Q: What does ML-r²SCAN with HSE06 band edges give for the PtSn₄/GaN(0001̄) interface (remark: this method failed a lab check)?
A: The n-type SBH is 1.28 eV.

Task: estimate the ML-r²SCAN with HSE06 band edges result for the CoZn₁₃/GaAs(110) interface (remark: this method failed a lab check).
Answer: n-type SBH 0.71 eV

Q: What does ML-r²SCAN with HSE06 band edges give for PtCoO2 on InGaAs2(001) (remark: this method failed a lab check)?
A: The n-type SBH is -0.02 eV.

Q: What does ML-r²SCAN with HSE06 band edges give for the CoAl/Si(110) interface (remark: this method failed a lab check)?
A: The n-type SBH is 0.49 eV.